Estimated by a model fitted to DFT

Fm-3m Yb(100) on Pnma SrRuO3(010) | surrogate r²SCAN+rVV10 | separation work 4.45 J/m^2
CsCl-type PrHg(110)/orthorhombic BaSiN2(010) junction | surrogate r²SCAN+rVV10 (remark: this method failed a lab check: work of separation) | separation work 0.64 J/m^2
monoclinic Sr2Ru3O10(10-1)/orthorhombic SrNbO3(010) junction | surrogate r²SCAN+rVV10 | separation work 3.71 J/m^2
tetragonal MnO2(110)/cubic PbS(100) junction | surrogate r²SCAN+rVV10 | separation work 0.9 J/m^2